Estimates, from a fitted model

# ML-estimated band gap [electron volts]; ML-estimated highest zone-center phonon frequency [cm⁻¹]
Cu2Sn0.2Si0.8S3 is 1.96 549
MnGe3S6 [No. 182] is 1.87 407
Cu3SiO5 is 2.72 1001
Ba6TlB3S12 is 2.83 886
K4Sr(BO3)2 is 4.93 1250
Ag2SnS2Se is 1.34 358
LiCs2Br2Cl [No. 62] is 6.80 253
Na6PS5Br [No. 216] is 3.30 526
Nd2BaS4 (neodymium barium sulfide) is 2.77 311
CoF0.1Cl1.9 [No. 166] is 3.91 376
Zn0.75Mn0.25Ga2Se4 (zinc manganese gallium selenide) is 2.41 277
Sr3SiP2S8 is 3.13 638
CuSi0.96Ge0.04O3 [R-3] is 3.47 1028
Ag3SbSe4 is 0.71 231
Tb3AlS6 is 2.86 430
BiHgO2Cl is 2.79 590